Calculated results with some random noise added

hafnium oxide in Pca2$_1$, (Ta$_\text{Hf}$–Y$_\text{Hf}$) defect complex by approximate HSE (remark: some electrons of Ta_Hf–Y_Hf(-4) may be the host's own; some electrons of Ta_Hf(-3) may be the host's own) → pair binding energy (Ta$_\text{Hf}^{-3}$ + Y$_\text{Hf}^{-1}$ → (Ta$_\text{Hf}$–Y$_\text{Hf}$)$^{-4}$, positive if bound) -0.24 eV
zinc-blende GaAs in F-43m, In on Ga's site next to interstitial Li by approximate HSE → pair binding energy (E$_F$ at midgap, positive if bound) -0.07 eV
gallium nitride, (O$_\text{N}$–H$_\text{i}$) defect complex by approximate HSE → pair binding energy (neutral pair from neutral constituents, positive if bound) 1.19 eV
HZO in Pc, (Si$_\text{Hf}$–V$_\text{Hf}$) defect complex, compositionally ordered alloy by approximate HSE (remark: Si_Hf–v_Hf(-4) may not be converged; v_Hf can rearrange into a lower defect) → pair binding energy (E$_F$ at midgap, positive if bound) 1.46 eV
silicon, (Se$_\text{Si}$–Se$_\text{Si}$) defect complex by approximate HSE → pair binding energy (Se$_\text{Si}^{+1}$ + Se$_\text{Si}^{+1}$ → (Se$_\text{Si}$–Se$_\text{Si}$)$^{+2}$, positive if bound) 1.51 eV
aluminum nitride, (B$_\text{Al}$–V$_\text{Al}$) defect complex by approximate HSE (remark: B_Al–v_Al can rearrange into a lower defect; v_Al can rearrange into a lower defect) → pair binding energy (B$_\text{Al}^{0}$ + V$_\text{Al}^{-3}$ → (B$_\text{Al}$–V$_\text{Al}$)$^{-3}$, positive if bound) 0.11 eV
disilicon dinitride oxide in Cmc2$_1$, (V$_\text{N}$–V$_\text{Si}$) defect complex by approximate HSE (remark: v_N–v_Si(-2) can rearrange into a lower defect; v_N–v_Si can rearrange into a lower defect; v_N(0) can rearrange into a lower defect; v_N can rearrange into a lower defect; the host may rearrange around v_Si(-2); v_Si can rearrange into a lower defect) → pair binding energy (E$_F$ at midgap, positive if bound) 5.01 eV
4H-silicon carbide, (B$_\text{Si}$–V$_\text{Si}$) defect complex by approximate HSE (remark: B_Si–v_Si(0) can rearrange into a lower defect; B_Si–v_Si can rearrange into a lower defect; v_Si can rearrange into a lower defect) → pair binding energy (E$_F$ at the VBM, positive if bound) 0.77 eV